compound; symmetry; functional; remark; result
orthorhombic PbZrO3(100) on top of cubic GaSb(110); -; ML-r2SCAN+rVV10; this method failed a lab check; work of separation 0.52 J/m²
FeBa2InN; P4/mmm; ML-r2SCAN; -; shear modulus 28.0 GPa
(100) AuCrS4 surface; P2/m, no. 10; ML-r2SCAN; -; surface energy 0.34 J/m2
Sc2MoN; P4mm, no. 99; ML-r2SCAN; -; plasma frequency 3.38 eV